Properties predicted by machine learning (not calculations).

ML-r2SCAN+U run on Ba9NpTi12MnCuO31 (Cm), (001) surface finished: surface formation energy = 0.96 J m⁻²
ML-HSE06 run on Sr5Se4S (I4/mmm, #139) finished: predicted electronic band gap = 3.12 eV